Estimates for ideal, clean interfaces

Compound, Method, Work of separation [J/m²]
tetragonal Sn(101)/cubic ScPt3(111), ML-estimated r²SCAN+rVV10, 2.6
R3c BiAlO3(11-20) on Pnma YScO3(100), ML-estimated r²SCAN+rVV10, 2.8